Surrogate-model predictions

When TaN (11$\bar{2}$0) (P$\bar{6}$2m) on a CuAl$_2$ (211) (I4/mcm) substrate is calculated with ML-estimated r2SCAN+rVV10, the work of separation W$_{sep}$ is 2.14 J/m^2.
When Zr$_9$S$_2$ (001) (I4$_1$/amd) on an InBi (001) (P4/nmm) substrate is calculated with ML-estimated r2SCAN+rVV10, the work of separation W$_{sep}$ is 2.5 J/m^2.
When Sr$_2$Ru$_3$O$_{10}$ (100) (C2/m) on a Sn (100) (I4$_1$/amd) substrate is calculated with ML-estimated r2SCAN+rVV10, the work of separation W$_{sep}$ is 1.69 J/m^2.
We ran ML-estimated r2SCAN+rVV10 on ZrB$_{12}$ (100) (Fm$\bar{3}$m) on a ZrMo$_2$ (110) (Fd$\bar{3}$m) substrate and found that its work of separation W$_{sep}$ is 5.09 J/m^2.